These calculated values have been blurred a little, so none is exact.

Going by approximate r2SCAN+rVV10 with HSE06 band edges, the valence band step from MoTeS to PtSSe for MoTeS/PtSSe bilayer (remark: this method failed a lab check: barrier for holes) should be about 0.28 eV.
The approximate r²SCAN prediction for the 3D migration barrier of Zr migration by the interstitial mechanism in BN (F-43m, zinc-blende, charge +4) (remark: In r2SCAN a form with the displaced host atom further from the guest, or the host further rearranged, lies up to 0.6 eV below the lowest compact form) is about 4.11 eV.
The approximate r2SCAN+rVV10 work of separation for CuZn(110) on TiO2(110) (rutile structure) (remark: this method failed a lab check: a work of adhesion's change between two substrates) is about 0.75 J m-2.
With the approximate r2SCAN+rVV10 with HSE06 band edges functional, the p-type Schottky barrier for a ZrRu(111) [Pm-3m]/Mg4Nb2O9(0001) [P-3c1] stack (remark: this method failed a lab check: a barrier's change between two metals on one substrate) works out to 4.67 eV.
Density functional theory with approximate r²SCAN puts the association energy for Ge_Y⁺ + H_i⁺ → (Ge_Y–H_i)²⁺ (isolated defects minus complex) for a H–Ge defect pair (H_i–Ge_Y) in bixbyite yttrium oxide at 0.14 eV.
Applied to P incorporated on the As sublattice at the Al0.5Ga0.5As-on-GaAs(001) interface (1.56×10¹⁴ per cm²), approximate r²SCAN gives the change in the band discontinuities ΔE_v and ΔE_c (Al0.5Ga0.5As minus GaAs) as about 0.00 eV.
For a Mg–Hf defect pair (Mg_Si–Hf_Si) in quartz (silica) (P3_221, #154) (remark: the host may rearrange around Hf_Si–Mg_Si(0); the host may rearrange around Mg_Si(0)), the association energy for Hf_Si⁰ + Mg_Si⁰ → (Hf_Si–Mg_Si)⁰ (isolated defects minus complex) at the approximate HSE level of theory is about 1.66 eV.
Using approximate r²SCAN, we find that the work per unit area to separate the interface without relaxation for a crystalline Zr gate electrode on amorphous Al2O3, with 2 interfacial O atoms per nm² (remark: a learned potential made the glass) is about 3.67 J m-2.
In this work, the valence band step from TlSbTe2 to Te3SeO8 for a Te3SeO8(001) [P-1]/TlSbTe2(10-14) [R-3m] junction at the approximate r2SCAN+rVV10 with HSE06 band edges level is -1.9 eV.
The interfacial segregation energy relative to bulk Si0.75Ge0.25 for substitutional C on Ge or Si sites at the Si0.75Ge0.25/Si(001) interface (1.69×10¹⁴ per cm²) (remark: the alloy is an ordered stand-in), according to approximate r²SCAN, is about 0.0 eV.
The short answer is that the approximate HSE association energy for neutral pair from neutral constituents (isolated defects minus complex) for an Y–Ta defect pair (Y_Hf–Ta_Hf) in monoclinic hafnium oxide (P2_1/c, #14) is about 3.9 eV.
Within approximate r2SCAN+rVV10 with HSE06 band edges, the conduction band step from HfSSe to HfNI for HfNI/HfSSe bilayer comes to about 1.02 eV.
The approximate HSE functional places the association energy for neutral pair from neutral constituents (isolated defects minus complex) for a Fe–Ge defect pair (Fe_i–Ge_Si) in diamond cubic silicon at -0.03 eV.
